| Compound | Symmetry | Method | Result |
|---|---|---|---|
| V₂O(BO₃) | Pmc2₁ | ML-r²SCAN+U | hole mass 7.1 m_e |
| PdNbHg₂ | Pmc2₁ | ML-r²SCAN | estimated band gap 0.00 eV |